Within ML-r²SCAN, amorphous Ga61Bi22Ge17 oxide (remark: a learned potential made the glass) is found to have a static k value of 13.5.
Within ML-r²SCAN, non-crystalline lanthanum aluminum hafnium oxynitride (Al/(La+Al+Hf) = 0.15, Hf/(La+Al+Hf) = 0.05, N/(N+O) = 0.2) (remark: a learned potential made the glass) is found to have a static k value of 25.6.
Within ML-r²SCAN, non-crystalline hafnium silicon oxynitride (Si/(Hf+Si) = 0.38, N/(N+O) = 0.55) (remark: a learned potential made the glass) is found to have a static k value of 17.3.
Within ML-r²SCAN, non-crystalline Ta0.66Ti0.14Nb0.12Si0.08O2.39 (remark: a learned potential made the glass) is found to have a static k value of 18.5.
Within ML-r²SCAN, non-crystalline Ta0.54Ba0.35Zn0.07B0.04O1.83 (remark: a learned potential made the glass) is found to have a static k value of 14.7.
non-crystalline Se0.54Ga0.25Ge0.21 was studied in ML-r²SCAN (remark: a learned potential made the glass), where its static k value equals 15.1.
non-crystalline silicon boron zirconium oxynitride (B/(Si+B+Zr) = 0.17, Zr/(Si+B+Zr) = 0.1, N/(N+O) = 0.1) was studied in ML-r²SCAN (remark: a learned potential made the glass), where its static k value equals 4.91.
amorphous Al45Si35Hf20 oxynitride with 16% N was studied in ML-r²SCAN (remark: a learned potential made the glass), where its static k value equals 9.3.
Within ML-r²SCAN, non-crystalline Y0.39Ta0.31Zr0.3O1.96 (remark: a learned potential made the glass) is found to have a static k value of 20.9.
Within ML-r²SCAN, non-crystalline Zr0.8Ti0.11Ta0.09O2.04 (remark: a learned potential made the glass) is found to have a static k value of 24.0.
Within ML-r²SCAN, amorphous Mg57Te43 oxide (remark: a learned potential made the glass) is found to have a static k value of 13.6.
Within ML-r²SCAN, amorphous Nb38Hf35Si27 oxide (remark: a learned potential made the glass) is found to have a static k value of 13.3.
Within ML-r²SCAN, non-crystalline Zn0.57In0.36Ga0.07Ox (remark: a learned potential made the glass) is found to have a static k value of 14.0.
Within ML-r²SCAN, non-crystalline titanium calcium strontium oxynitride (Ca/(Ti+Ca+Sr) = 0.25, Sr/(Ti+Ca+Sr) = 0.23, N/(N+O) = 0.17) (remark: a learned potential made the glass) is found to have a static k value of 17.7.
Within ML-r²SCAN, amorphous Hf65Si22Zr13 oxynitride with 33% N (remark: a learned potential made the glass) is found to have a static k value of 19.2.
amorphous Si79Al21 oxynitride with 35% N was studied in ML-r²SCAN (remark: a learned potential made the glass), where its static k value equals 6.26.